Estimated by a model fitted to DFT

With ML-estimated r2SCAN+rVV10, we obtain for PdHg(101) on MgO(100) (remark: this method failed a lab check: work of separation) a separation work of 0.64 J m-2. With ML-estimated r2SCAN+rVV10, we obtain for Fm-3m Au(111) on R-3m Ba3As2O8(0001) (remark: this method failed a lab check: work of separation) a separation work of 0.47 J m-2. With ML-estimated r2SCAN+rVV10, we obtain for KAlF4(001) on AlN(10-10) a separation work of 0.37 J m-2. Calculations on Fm-3m InTe(100) on I-42d ZnSnSb2(110) with ML-estimated r2SCAN+rVV10 (remark: this method failed a lab check: work of separation) yield a separation work of 0.56 J m-2. Calculations on P4/mbm YB4(100) on Fm-3m Pt(110) with ML-estimated r2SCAN+rVV10 yield a separation work of 4.61 J m-2. With ML-estimated r2SCAN+rVV10, we obtain for I41/amd YSi2(001) on P4/nmm BaHCl(101) (remark: this method failed a lab check: work of separation) a separation work of 0.47 J m-2. With ML-estimated r2SCAN+rVV10, we obtain for Ta5Si3(110) on BaZnOS(110) (remark: this method failed a lab check: work of separation) a separation work of 2.54 J m-2. Calculations on CuCrO2(1-102) on Li3TaO4(001) with ML-estimated r2SCAN+rVV10 yield a separation work of 1.66 J m-2. With ML-estimated r2SCAN+rVV10, we obtain for ZrMo2(100) on ZrW2(100) a separation work of 6.85 J m-2. With ML-estimated r2SCAN+rVV10, we obtain for Rh(100) on BeSe(110) (remark: this method failed a lab check: work of separation) a separation work of 2 J m-2. With ML-estimated r2SCAN+rVV10, we obtain for Cs2HgO2(001) on BaS(100) a separation work of 0.69 J m-2. Calculations on Pt2Si(100) on TlBr(100) with ML-estimated r2SCAN+rVV10 (remark: this method failed a lab check: work of separation) yield a separation work of 0.61 J m-2. Calculations on Fm-3m KCl(100) on Pn-3m Ag2O(100) with ML-estimated r2SCAN+rVV10 yield a separation work of 0.63 J m-2. With ML-estimated r2SCAN+rVV10, we obtain for NaBr(100) on SrSe(100) a separation work of 0.25 J m-2. Calculations on Ca(100) on hexagonal ZnS(0001)A [4H polytype] with ML-estimated r2SCAN+rVV10 (remark: this method failed a lab check: work of separation) yield a separation work of 1.83 J m-2. Calculations on MgAu(100) on SrSn(111) with ML-estimated r2SCAN+rVV10 yield a separation work of 1.6 J m-2.